Estimates from a network trained on simulations for real and hypothetical materials

We ran ML-r²SCAN with HSE06 band edges on an Y-for-Sr substitution in Sr2CuGaO3S (space group P4/nmm) (remark: further charges may be stable) and found that its transition level above valence band (+1/0) is 2.01 eV.